Pb3MgMnO6 [Pbcn, #60], at 300 K / ML-r2SCAN+U / four phonon percent of heat carrying phonons scattering: 9.5
CsRbGeOSeS [C2/m, #12], at 300 K / ML-r2SCAN / four phonon percent of heat carrying phonons scattering: 19.6
Cs2NpB2O7 [C2/c], at 300 K / ML-r2SCAN / four phonon percent of heat carrying phonons scattering: 23.6
Cd7Tc2AgCl24 [P-1, #2], at 300 K / ML-r2SCAN+rVV10 / four phonon percent of heat carrying phonons scattering: 16.7
Fe2MoO6 [C2, #5], at 300 K / ML-r2SCAN / four phonon percent of heat carrying phonons scattering: 25.9
AgCoFeF6 [P42nm, #102], at 300 K / ML-r2SCAN+U / four phonon percent of heat carrying phonons scattering: 15.5
HgCoFeF6 [P42nm, #102], at 300 K / ML-r2SCAN+U / four phonon percent of heat carrying phonons scattering: 16.8
MgZrS3 [P21/m], at 300 K / ML-r2SCAN+rVV10 / four phonon percent of heat carrying phonons scattering: 6.0
Ba3SiO5 [Cm], at 300 K / ML-r2SCAN / four phonon percent of heat carrying phonons scattering: 20.8
SrCoO2 [Pca21], at 300 K / ML-r2SCAN / four phonon percent of heat carrying phonons scattering: 7.9
CaSe2 [I4/mcm], at 300 K / ML-r2SCAN+rVV10 / four phonon percent of heat carrying phonons scattering: 7.8
InGeAs [Imm2, #44], at 300 K / ML-r2SCAN / four phonon percent of heat carrying phonons scattering: 13.0